Task: estimate the ML-r²SCAN+rVV10 result for a-B0.65Sr0.35O1.325 (remark: a learned potential made the glass).
Answer: per-atom formation energy -2.87 eV atom⁻¹

Task: estimate the ML-r²SCAN with HSE06 band edges result for N_{O} in PtP2O6 in Pmna (remark: further charges may be stable).
Answer: acceptor ionization energy (-/0) 1.38 eV

Task: estimate the ML-r2SCAN result for Cs2PdRh2S4 in Fmmm.
Answer: effective mass of electrons 2.14 m0

Q: What does ML-r2SCAN give for a neutral C vacancy in VRu3C in Pm-3m (C-rich)?
A: The defect formation enthalpy ΔHf is -0.31 eV.

Q: What does ML-r²SCAN+rVV10 give for CuHgAlSe3 in I-42d?
A: The heat of formation is -0.55 eV atom⁻¹.

Task: estimate the ML-r²SCAN+rVV10 result for amorphous As60Sn28Zn7Al5 oxide (remark: a learned potential made the glass).
Answer: per-atom formation energy -1.69 eV atom⁻¹

Q: What does ML-r²SCAN+rVV10 give for the hexagonal CdS(11-20)/CdTe(100) interface (remark: this method failed a lab check)?
A: The work of separation is 0.43 J/m2.

Task: estimate the ML-r²SCAN+rVV10 with HSE06 band edges result for Pm-3n Mo3Si(100) on Fm-3m KI(100) (remark: this method failed a lab check).
Answer: electron barrier height 1.30 eV

Q: What does ML-r²SCAN+rVV10 give for K2CeCl6 in Fm-3m?
A: The effective mass (holes) is 2.53 m0.

Q: What does ML-r2SCAN give for TlCu4P3 in P4/mmm?
A: The intraband plasma frequency is 4.63 eV.

Task: estimate the ML-r2SCAN result for Ge2Rh7 in P-31m.
Answer: intraband plasma frequency 3.82 eV

Task: estimate the ML model of a learned potential result for a-Si0.8Y0.2OxNy (N/(N+O) = 0.12).
Answer: mass density 2.91 g/cm^3

Task: estimate the ML-r²SCAN+rVV10 result for SrPt(110) in Pm-3m.
Answer: WF 2.74 eV

Q: What does ML-r²SCAN+rVV10 with HSE06 band edges give for an AlGa3N4(010) [wurtzite (11-20)]/ScNbO4(010) stack?
A: The valence-band offset (AlGa3N4 minus ScNbO4) is 1.89 eV.

Task: estimate the ML-r2SCAN result for neutral v_{Zn} in ScTiZnS in Cmcm (Zn-rich growth conditions).
Answer: defect formation enthalpy ΔHf 1.74 eV

Q: What does ML-r2SCAN give for Y3Zr4Fe3Sn3Pd2 in R-3m?
A: The modulus of elasticity in shear is 49 GPa.

Q: What does ML-r²SCAN+rVV10 give for amorphous Sn72Ga19Zn9 oxide (remark: a learned potential made the glass)?
A: The Young's modulus of elasticity is 128 GPa.

Task: estimate the ML model of a learned potential result for a-Si0.68Ta0.25Sc0.07O2.09.
Answer: mass density 3.49 g/cm^3

Q: What does an ML model of a learned potential give for a-As25Ga10S11Se46Te8?
A: The mass density is 4.32 g/cm^3.

Q: What does ML-r2SCAN give for SrTcO3 in C2/c?
A: The static dielectric constant is 23.2.

Task: estimate the ML-HSE06 + spin-orbit coupling result for an InxGa1−xP (x = 0.125)/In0.25Al0.375Ga0.375P heterostructure, (001) orientation, at the in-plane lattice constant of GaP (remark: this method failed a lab check).
Answer: conduction-band offset (In0.25Al0.375Ga0.375P minus In0.125Ga0.875P) -0.26 eV

Q: What does ML-r2SCAN give for SrSeO4 in Pnma?
A: The isotropic average of the lattice thermal conductivity tensor at 300 K without isotopic disorder (phonon Boltzmann equation, r2SCAN meta-GGA) is 1.16 W m⁻¹ K⁻¹.

Task: estimate the ML-PBEsol result for Re5Si6 in Cmmm.
Answer: incompressibility 268 GPa

Task: estimate the ML-r²SCAN+rVV10 with HSE06 band edges result for W_{Mo} in MoTe2 in R3m (at the defect's most favorable μ limit) (remark: further charges may be stable).
Answer: formation energy (EF = Eg/2) 0.07 eV

Task: estimate the ML-r²SCAN+rVV10 result for neutral v_{S} in LiTlThS3 in Cmcm (S-rich growth conditions).
Answer: defect formation enthalpy ΔHf 4.27 eV

Q: What does ML-r2SCAN give for TiTaB2 in Pmc21 (remark: without LO-TO splitting)?
A: The highest-frequency Γ mode without LO–TO splitting is 713 cm-1.

Task: estimate the ML-r2SCAN result for CaGdPd3 in Cmcm.
Answer: predicted VBM–CBM gap 0.00 eV

Task: estimate the ML-DD-r²SCANH with spin-orbit coupling result for Mg(NO3)2 in P-3m1.
Answer: predicted VBM–CBM gap 7.87 eV

Task: estimate the ML-r2SCAN result for BaGa33Sb20(100) in C2/m.
Answer: surface energy per unit area 0.44 J/m2

Task: estimate the ML-r²SCAN with HSE06's shift result for amorphous Sn80Bi20 oxide (remark: a learned potential made the glass; this method failed a lab check).
Answer: predicted Tauc optical gap 2.65 eV

Task: estimate the ML-r2SCAN result for amorphous Al16B16Fe68 alloy (remark: a learned potential made the glass).
Answer: per-atom formation energy -0.02 eV atom⁻¹

Q: What does ML-r2SCAN give for a-ZrO2 with a Hf3Sc overlayer, interfacial oxygen 2 nm⁻² (remark: a learned potential made the glass; this method failed a lab check)?
A: The effective work function (EWF) is 3.56 eV.